Machine-learning estimates, not calculations

Ir (001) in contact with polar orthorhombic hafnia-structured HfO2 (100) by ML-predicted r²SCAN+rVV10 (remark: this method failed a lab check: a work of adhesion's change between two substrates) => work of separation (WoS) 1.98 J/m2
CoSi2 (111) (Fm-3m) with a Cu2SnTe3 (101) (Imm2) overlayer by ML-predicted r²SCAN+rVV10 => work of interfacial separation 1.49 J/m2
Pm-3m LuMg(100) on R-3m CaCN2(01-12) by ML-predicted r²SCAN+rVV10 (remark: this method failed a lab check: work of separation) => work of interfacial separation 1.17 J/m2
P42/mnm CrO2(101) on Fm-3m MgO(100) by ML-predicted r²SCAN+rVV10 (remark: this method failed a lab check: work of separation) => work of interfacial separation 1.06 J/m2
Ta (110) in contact with Sr-terminated SrSnO3 (010) by ML-predicted r²SCAN+rVV10 (remark: this method failed a lab check: a work of adhesion's change between two substrates) => work of separation (WoS) 1.61 J/m2
P21/c MoO2(100) on P6/mmm YCu5(0001) by ML-predicted r²SCAN+rVV10 => work of interfacial separation 2.22 J/m2
Pm-3m Ni3Ge(100) on Im-3m Cr(100) by ML-predicted r²SCAN+rVV10 => work of interfacial separation 4.52 J/m2
Li (110) in contact with N-terminated Ti3AlN (001) by ML-predicted r²SCAN+rVV10 (remark: this method has passed no lab check, and failed one on pairs that react) => work of separation (WoS) 1.62 J/m2
P213 CoSi(100) on Fd-3m LiGa(111) by ML-predicted r²SCAN+rVV10 => work of interfacial separation 1.73 J/m2
Zn(0001) on ZnF2(110) (rutile structure) by ML-predicted r²SCAN+rVV10 (remark: this method failed a lab check: a work of adhesion's change between two substrates) => work of separation (WoS) 0.5 J/m2
HoHg (110) (Pm-3m) with a FeB (210) (Pnma) overlayer by ML-predicted r²SCAN+rVV10 => work of interfacial separation 2.67 J/m2
Dy (10-11) (P6_3/mmc) with a TiAl (101) (P4/mmm) overlayer by ML-predicted r²SCAN+rVV10 => work of interfacial separation 2.64 J/m2
K2PtS2 (011) (Immm) with a NbGa3 (001) (I4/mmm) overlayer by ML-predicted r²SCAN+rVV10 (remark: this method failed a lab check: work of separation) => work of interfacial separation 0.64 J/m2
NaBr (100) (Fm-3m) with an In (101) (I4/mmm) overlayer by ML-predicted r²SCAN+rVV10 (remark: this method failed a lab check: work of separation) => work of interfacial separation 0.26 J/m2
BeSe (100) (F-43m) with a Co (111) (Fm-3m) overlayer by ML-predicted r²SCAN+rVV10 (remark: this method failed a lab check: work of separation) => work of interfacial separation 1.41 J/m2
Ti (0001) in contact with HfN (110) by ML-predicted r²SCAN+rVV10 (remark: this method has passed no lab check, and failed one on pairs that react) => work of separation (WoS) 4.56 J/m2